{"compound": "Li2CdSnTe4", "space_group": "I-4", "method": "ML-HSE06", "estimated band gap [eV]": 1.87}
{"compound": "RbMg4P3", "space_group": "Cmcm", "method": "ML-HSE06", "estimated band gap [eV]": 2.13}
{"compound": "Ag₄Ti₅Sc₁₅Sb₁₂C₄", "space_group": "R3̄m, No. 166", "method": "ML-HSE06", "estimated band gap [eV]": 0.00}
{"compound": "BeCa₃C₄O₁₂", "space_group": "R32, No. 155", "method": "ML-HSE06", "estimated band gap [eV]": 6.97}
{"compound": "KCs2PS4", "space_group": "I-42m", "method": "ML-HSE06", "estimated band gap [eV]": 3.81}
{"compound": "Er₆Li₂Po₄Te₃S₈", "space_group": "P1̄, No. 2", "method": "ML-HSE06", "remark": "4f levels left out", "estimated band gap [eV]": 1.30}
{"compound": "RhPt₃Eu₂", "space_group": "C2/m, No. 12", "method": "ML-HSE06", "estimated band gap [eV]": 0.00}
{"compound": "Ba3ZnO5", "space_group": "I4/mcm", "method": "ML-HSE06", "estimated band gap [eV]": 1.93}
{"compound": "Rb2HgNiF6", "space_group": "Fm-3m", "method": "ML-HSE06", "estimated band gap [eV]": 3.43}
{"compound": "Sc₃YC₂O₂", "space_group": "Cmmm, No. 65", "method": "ML-HSE06", "estimated band gap [eV]": 0.09}
{"compound": "Ra₂Al₅O₉(OH)·H₂O", "space_group": "P1, No. 1", "method": "ML-HSE06", "estimated band gap [eV]": 5.73}
{"compound": "Ga₂TlKTe₄", "space_group": "P1̄, No. 2", "method": "ML-HSE06", "estimated band gap [eV]": 1.75}